Estimated by a model fitted to DFT

Within surrogate HSE06, N at an interstitial site as a nearest neighbour of Na on the Hf sublattice in monoclinic HfO2 is found to have a binding energy (attraction positive) for Na_Hf(-1) + N_i(+3) → Na_Hf–N_i(+2) of 2.37 eV. A nearest-neighbor pair of substitutional phosphorus on the silicon sublattice and substitutional indium on the silicon sublattice in β-Si3N4 (P63/m) was studied in ML-estimated HSE06, where its neutral binding energy equals 5.09 eV. One Ca atom in place of a host Ti atom in the first coordination shell of an interstitial Na atom in anatase TiO2 was studied in ML-HSE06, where its binding energy (positive if they attract) (Fermi level at mid-gap) equals 0.25 eV. Within estimated HSE06, a complex of substitutional In on the Si site and one Al atom in place of a host Si atom at nearest-neighbour separation in 4H-SiC is found to have a binding energy of the neutral pair of 0.32 eV.